Estimates for ideal, clean interfaces

According to estimated r²SCAN+rVV10, Fd-3m LiGa(111) on P42/mnm MnO2(101) (remark: this method failed a lab check: work of separation) has a work of separation of 2.31 J/m².
According to estimated r²SCAN+rVV10, tetragonal FePd(101)/monoclinic YNbO4(010) (remark: this method failed a lab check: work of separation) has a work of separation of 0.77 J/m².
According to estimated r²SCAN+rVV10, tetragonal Co2B(211)/monoclinic Nb6C5(11-1) has a work of separation of 3.32 J/m².
According to estimated r²SCAN+rVV10, trigonal Sb2Te(0001)/hexagonal CaAgAs(10-10) (remark: this method failed a lab check: work of separation) has a work of separation of 0.86 J/m².
According to estimated r²SCAN+rVV10, Pm-3n Nb3Sn(100) on P4/nmm AgLaOS(102) (remark: this method failed a lab check: work of separation) has a work of separation of 2.08 J/m².
According to estimated r²SCAN+rVV10, trigonal Co2AlSi2(0001)/TaN(10-11) [P-6m2] has a work of separation of 3.58 J/m².
At the estimated r²SCAN+rVV10 level, the Ga-terminated 211 MAX-type Ti2GaC(0001)/Au(111) interface (remark: this method has passed no lab check, and failed one on pairs that react) shows a work of separation of 2.59 J/m².
At the estimated r²SCAN+rVV10 level, cubic LuPd(110)/hexagonal Mn5Ge3(10-10) shows a work of separation of 2.47 J/m².